{"compound": "Zr14Al8B6P", "space_group": "No. 8", "method": "ML-DFT-r2SCAN", "reflectivity at the dip wavelength [%]": 46.0}